RbTaS2 in P-6m2 was studied in ML-DFT (r2SCAN), where its elastic stiffness constant C44 equals 39.2 GPa. Within ML-DFT (r2SCAN), TiCo8W6C2 in Fddd is found to have an elastic stiffness constant C44 of 128.0 GPa. Dy3Fe2NiB3 in P4mm was studied in ML-DFT (r2SCAN), where its elastic stiffness constant C44 equals 44.7 GPa. La4RhIrSe2 in P2/m was studied in ML-r2SCAN+rVV10, where its elastic stiffness constant C44 equals 34.0 GPa. Within ML-r2SCAN+U, BiMn(PO4)2 in I-4m2 is found to have an elastic stiffness constant C44 of 49.7 GPa. Mg2VN3 in Immm was studied in ML-r2SCAN+U, where its elastic stiffness constant C44 equals 143.7 GPa. AlCr3Fe2CoB4 in I-42m was studied in ML-DFT (r2SCAN), where its elastic stiffness constant C44 equals 189.0 GPa. YRhPdP2 in P4/nmm was studied in ML-DFT (r2SCAN), where its elastic stiffness constant C44 equals 59.6 GPa. Within ML-DFT (r2SCAN), ScZn12 in Im-3m is found to have an elastic stiffness constant C44 of 58.4 GPa. Within ML-DFT (r2SCAN), Hf3Ag2Ir in P4mm is found to have an elastic stiffness constant C44 of 74.4 GPa. Te2YSe3 in C2/m was studied in ML-r2SCAN+rVV10, where its elastic stiffness constant C44 equals 12.8 GPa. FeCu4Si6Ni6 in Pmma was studied in ML-DFT (r2SCAN), where its elastic stiffness constant C44 equals 84.9 GPa.